Surrogate-model predictions for possibly hypothetical materials (not calculations):

When the (111) face of Ti3PdN (titanium palladium nitride) (Pm-3m, #221) is calculated with ML-r²SCAN, the work function is 4.62 eV.